ML-r2SCAN on a learned potential's paths predicts that vacancy-mediated magnesium self-diffusion in tetragonal Mg<sub>2</sub>TiO<sub>4</sub> (dimagnesium titanate) (space group P4<sub>3</sub>22, tetragonal) (ion charge: 2, path: the easiest) has a migration energy barrier of 0.66 eV.
ML-DFT-HSE06 gives interstitial Bi in RbK2BiO3 (space group Pmmn) (remark: further charges may be stable) a trap level E<sub>t</sub> − E<sub>v</sub> (0/−1) of 2.73 eV.
ML-DFT-r2SCAN gives the (001) surface of IrGeTe (space group Pbca) a valence band maximum below the vacuum level of 5.22 eV.
ML-r2SCAN+rVV10 with HSE06 band edges gives cubic BP(110) with a cubic ErSb(100) overlayer (remark: this method failed a lab check; 4f levels left out) a φ<sub>Bn</sub> of 1.17 eV.
ML-DFT-r2SCAN predicts that the dilute limit of Se doping in tetragonal Sn (elemental tin) (space group I4<sub>1</sub>/amd, tetragonal) has a solution enthalpy referenced to the pure solute element of -0.20 eV.
ML-DFT-r2SCAN gives cubic Sn<sub>3</sub>Pt (space group Pm-3m, cubic) a predicted E<sub>gap</sub> of 0.00 eV.
ML-HSE06 + spin-orbit coupling predicts that the In<sub>0.25</sub>Al<sub>0.75</sub>As<sub>0.4375</sub>P<sub>0.5625</sub>–In<sub>0.25</sub>Ga<sub>0.75</sub>As<sub>0.5</sub>Sb<sub>0.5</sub> heterointerface (substrate: InP(001)) (remark: this method failed a lab check) has a conduction band discontinuity ΔE<sub>c</sub> (positive if higher in the second layer) of -0.18 eV.
ML-DFT-r2SCAN predicts that KCaAl5In6Ge2Ir (space group P2/m) has a modulus of elasticity in shear of 26.7 GPa.
ML-DFT-r2SCAN predicts that rhombohedral Hf<sub>6</sub>C<sub>2</sub>N<sub>5</sub> (space group R-3m, rhombohedral) has a modulus of elasticity in shear of 160 GPa.
an ML model of a dielectric-dependent hybrid + spin-orbit coupling predicts that β-Ga2O3/β-Al0.25Ga1.75O3 on β-In0.25Ga1.75O3(−201) (remark: this method failed a lab check) has a valence band discontinuity ΔE<sub>v</sub> (positive if higher in the first layer) of 0.01 eV.
an ML model of the study of a defect (r2SCAN, against HSE06's band edges) gives a H<sub>i</sub> center in monoclinic Ca<sub>2</sub>TlSbO<sub>6</sub> (space group P2<sub>1</sub>/c, monoclinic) (remark: further charges may be stable) a defect formation enthalpy at mid-gap E<sub>F</sub> under the growth conditions most favourable to the defect of 0.02 eV.
ML-r2SCAN+rVV10 predicts that a hexagonal Ti(10-10)/tetragonal AgInS<sub>2</sub>(110) stack (remark: this method failed a lab check) has a work of separation per unit area of 3.28 J/m2.